Estimates for ideal, clean interfaces

compound  functional  remark  work per unit area to separate the interface into two free surfaces [J/m²]
Cmcm NiB(010) on Pnma ZrGe(010)  ML-estimated r2SCAN+rVV10  -  2.8
α-W(110)/SiC(100) (F-43m)  ML-estimated r2SCAN+rVV10  this method failed a lab check: work of separation  6
P63/mmc InGaO3(11-20) on I-42d CuAlSe2(101)  ML-estimated r2SCAN+rVV10  -  1.4
HoTe(100)/PrHg(100)  ML-estimated r2SCAN+rVV10  -  1.4